Machine-learning estimates, not calculations

| compound | symmetry | case | method | result |
|---|---|---|---|---|
| quartz (silica) | #154 | complex formed by O-site As and O-site F | surrogate hybrid DFT (HSE06) | pair binding energy (As_O[0] + F_O[+1] -> (As_O-F_O)[+1], isolated defects minus complex) 0.92 eV |
| C (carbon) | #227 | complex formed by substitutional Te and the Fe interstitial | ML-predicted hybrid DFT (HSE06) | pair binding energy (Te_C[0] + Fe_i[0] -> (Te_C-Fe_i)[0], isolated defects minus complex) 2.02 eV |